Surrogate-model predictions for real and hypothetical materials.

We ran ML-r²SCAN on NiIrSn₂ in P2₁/m and found that its bulk modulus is 141 GPa.
We ran ML-r²SCAN on Hf₂Ga₃C₄ in P6₃/mmc and found that its bulk modulus is 199 GPa.
When Y6AuIn5 in Cmmm is calculated with ML-r²SCAN, the bulk modulus is 66 GPa.
When Sr₃VIn₈Sn₄As₁₆ in Cm is calculated with ML-r2SCAN+rVV10, the bulk modulus is 49.6 GPa.
We ran ML-r²SCAN on CoAu₂Al₃ in P4/mmm and found that its bulk modulus is 153 GPa.
When Na₂La₂Ti₂GeO₁₀ in I4/mmm is calculated with ML-r²SCAN, the bulk modulus is 133 GPa.
We ran ML-r²SCAN on Nb12VSn3 in Pmmm and found that its bulk modulus is 170 GPa.
When B2Pt9WAu2 in P1 is calculated with ML-r²SCAN, the bulk modulus is 228 GPa.
We ran ML-r2SCAN+rVV10 on ScAgSe₂ in P4̄2₁m and found that its bulk modulus is 70 GPa.
We ran ML-r²SCAN on Sc₆CuSb₂ in P6̄2m and found that its bulk modulus is 77 GPa.
We ran ML-r²SCAN on Fe5Co24CuIr in Pnma and found that its bulk modulus is 206 GPa.
We ran ML-r2SCAN+rVV10 on ordered In₀.₈Al₀.₂P in C2 and found that its bulk modulus is 74 GPa.
When Sr₆La₃HfPtO₁₃ in Pbca is calculated with ML-r²SCAN, the bulk modulus is 105 GPa.
We ran ML-r²SCAN on La2RhGa4Sn2 in I4/mmm and found that its bulk modulus is 71 GPa.
We ran ML-r2SCAN+rVV10 on K₂C₃O₃N₃H in Cmcm and found that its bulk modulus is 35.4 GPa.
When BiAsSe₂S in R3m is calculated with ML-r²SCAN, the bulk modulus is 26.1 GPa.
When SrCa(CO3)2 in P-1 is calculated with ML-r²SCAN, the bulk modulus is 74 GPa.
We ran ML-r²SCAN on KMg₄Al₉Si₉O₃₆ in P1 and found that its bulk modulus is 87 GPa.
When CuP4SnSe8 in F-43m is calculated with ML-r²SCAN, the bulk modulus is 37.0 GPa.
When Sc₆MgSn in P4/mmm is calculated with ML-r²SCAN, the bulk modulus is 59 GPa.
When Sr₂SnS₄ in P2₁/c is calculated with ML-r2SCAN+rVV10, the bulk modulus is 39.8 GPa.
When V₆Mo₅Ru in Immm is calculated with ML-r²SCAN, the bulk modulus is 248 GPa.
We ran ML-r2SCAN+U on CoSnF₇ in Pnna and found that its bulk modulus is 30.9 GPa.
When ScTi(BO₃)₂ in P1̄ is calculated with ML-r2SCAN+U, the bulk modulus is 172 GPa.